SnPd2Zr5 (I4/mcm, No. 140) / ML-r2SCAN meta-GGA / K0 121 GPa
Cd3Te7S10 (Pa-3, No. 205) / ML-HSE06 hybrid DFT / predicted band-gap energy 1.65 eV
SnScPb2NaSe5 (Cm, No. 8), (010) slab / ML-r2SCAN meta-GGA / IP 4.69 eV
Ge5H12C10 (P2_1/c, No. 14), (11-1) slab / ML-r2SCAN meta-GGA / IP 5.04 eV